Output of a DFT surrogate for materials that may not exist (not simulated directly)

When a (100)-oriented CoRh surface (P4/mmm) is calculated with ML-r²SCAN, the work function is 4.5 eV.
We ran ML-r²SCAN on a (001)-oriented MgFe₂P₂ surface (I4/mmm) and found that its surface energy is 1.0 J/m².
When amorphous Ge30Si23Al4Te43 is calculated with ML-r2SCAN+rVV10 (remark: a learned potential made the glass), the density is 4.7 g/cm³.
We ran ML-r²SCAN on amorphous Si60Sr28Sc12 oxide (remark: a learned potential made the glass) and found that its formation energy is -3.2 eV/atom.
We ran ML-r²SCAN on a (001)-oriented Sr₂Bi₂O₂S₃ surface (C2/m) (from the bulk band edges) and found that its ionization potential is 5.0 eV.
When hexagonal V₂AlC(0001) on top of cubic Y₂O₃(110) is calculated with ML-r2SCAN+rVV10 with HSE06 band edges (remark: this method failed a lab check), the electron barrier is 1.2 eV.
We ran ML-r²SCAN on crystalline Rh3Ti on amorphous SiO2 (remark: a learned potential made the glass; this method failed a lab check) and found that its effective work function is 4.5 eV.
When cubic ZrN(100) on top of cubic BaS(100), lattice match 2 is calculated with ML-r2SCAN+rVV10 with HSE06 band edges (remark: this method failed a lab check), the electron barrier is 0.0 eV.
We ran ML-HSE06 with spin–orbit coupling on In0.625Al0.1875Ga0.1875As/Hg0.125Cd0.375Mg0.5S on InP(001) (remark: this method failed a lab check) and found that its electron barrier from the first layer into the second is 0.2 eV.
When ZnTe(110) with a RhSi overlayer is calculated with ML-r²SCAN, the interface energy is 1.4 J/m².
When a hydrogen dopant on an oxygen site (HO) in Ba₂Ti₄O₉F₂ (C2/m) is calculated with ML-r2SCAN with HSE06 band edges (remark: further charges may be stable), the transition level above valence band (0/-1) is 4.0 eV.
We ran ML-r2SCAN+rVV10 on Eu₃Y₄AlSb₃P₃ (Cmce) and found that its estimated band gap is 0.0 eV.